These calculated values have been blurred a little, so none is exact

α-alumina, C_O-La_Al | approximate HSE06 (remark: the host may rearrange around C_O–La_Al(+2)) | charge-state transition level (2+/0) referenced to the VBM: 3.37 eV
wurtzite gallium nitride, C_Ga-F_N | approximate HSE06 | pairing energy for neutral pair from neutral constituents (> 0 is attractive): 1.67 eV